Neural-network predictions (not simulated directly):

RhP2(1 0 0) surface (Cmc2_1, no. 36) | ML-r2SCAN | isotropic part of the surface stress tensor (positive for tension) 0.44 N/m
ZnBeSe2 (Pmc21), at 300 K | ML-r2SCAN | lattice thermal conductivity κ_L 19.6 W/(m·K)
Mg3CaIrO6 (R-3c, no. 167), neutral Mg vacancy, Mg-rich growth conditions | ML-r2SCAN | formation energy without structural relaxation 6.4 eV
Hf4Mg4Pd7Pt (P6_3/mcm, no. 193) | ML-r2SCAN | C13 95 GPa